compound & space group & theory & remark & predicted smallest direct band-gap energy E$_g$,dir [eV] \\
\hline
Rb$_2$NaFe(CN)$_6$ & P2$_1$/c & ML-r2SCAN & - & 0.89 \\
CH$_6$O$_8$P$_2$Pu & P2$_1$/c & ML-r²SCAN+rVV10 & - & 1.55 \\
Sr$_2$RbMgO$_6$ & P2$_1$/c & ML-HSE06 & - & 2.06 \\
CdZrO$_3$ & R3m & ML-PBEsol & - & 2.57 \\
CsNaSeO$_4$ & P$\bar{3}$m1 & ML-HSE06 & - & 5.90 \\
ordered Ge$_{0.5}$Sn$_{0.5}$Se$_2$ & I$\bar{4}$ & ML-r²SCAN+rVV10 & - & 1.65 \\
Na2ZnCl4 & Pna21 & ML-r²SCAN+rVV10 & - & 5.12 \\
Rb$_2$TlAlF$_6$ & Fm$\bar{3}$m & ML-r2SCAN & - & 5.88 \\
Cs$_2$LiAmBr$_6$ & Fm$\bar{3}$m & ML-r²SCAN+rVV10 & - & 0.46 \\
TaYO4 & I41md & ML-r2SCAN & - & 4.06 \\
Ac3Fe2CrO9 & P-3m1 & ML-r²SCAN+U & - & 2.29 \\
CsSH$_3$ & P$\bar{1}$ & ML-r2SCAN & - & 3.70 \\
Sc$_5$RhB$_2$O$_{12}$ & P2$_1$/m & ML-r²SCAN+U & - & 2.38 \\
K$_2$SnSe$_2$ & C2 & ML-HSE06 & - & 2.17 \\
SrGdBRuO$_6$ & C2/c & ML-r²SCANh & - & 1.58 \\
TiHSeI & R3m & ML-HSE06 & - & 2.07 \\
FrCoCl$_3$ & P6$_3$/mmc & ML-HSE06 & - & 4.31 \\
BaNaAsSe3 & C2/m & ML-HSE06 & - & 2.22 \\
MgGeTe2 & R-3m & ML-HSE06 & - & 1.51 \\
Ba$_2$RuO$_4$ & Pnma & ML-r2SCAN & - & 0.70 \\
CsTlCrO4 & P21/m & ML-HSE06 & - & 3.81 \\
CuDyTaO$_5$ & P2$_1$ & ML-r2SCAN & 4f levels left out & 1.20 \\
ErScSeS$_2$ & Pnma & ML-r²SCAN+rVV10 & 4f levels left out & 1.86 \\
Rb$_2$TlIF$_6$ & Fm$\bar{3}$m & ML-HSE06 & - & 3.82 \\